praseodymium indium oxide PrInO3 in Pnma, point defect O_i
functional: ML-HSE06
remark: further charges may be stable; 4f levels left out
transition level above valence band (+1/0): 0.57 eV

ordered MgTe0.25Se0.5S0.25 in C2, temperature: 300
functional: ML-r2SCAN
mean lattice thermal conductivity with one isotope of each element at 300 K by the Boltzmann equation in r2SCAN: 8.9 W/(m K)

crystalline ScWN2/amorphous alumina stack
functional: ML-r2SCAN
remark: a learned potential made the glass
unrelaxed work of separation: 1.63 J/m²

amorphous Sb91Hf9 oxide
functional: ML-r2SCAN
remark: a learned potential made the glass
static dielectric constant: 15.4

Al2Sn2PPt6Au5 in P-6m2
functional: ML-r2SCAN
plasma frequency: 4.37 eV

P2N6H10S in P21/c, temperature: 300 K
functional: ML-r2SCAN
isotopically pure lattice thermal conductivity: 2.51 W/(m K)

ordered CaMg2.5Zn1.5O5 in Cmc21
functional: ML-r2SCAN
electron effective mass: 0.38 m_e

AuSn(10-10) [P63/mmc] contact on BaHfN2(001) [P4/nmm]
functional: ML-r2SCAN+rVV10 with HSE06 band edges
remark: this method failed a lab check
electron barrier: 0.93 eV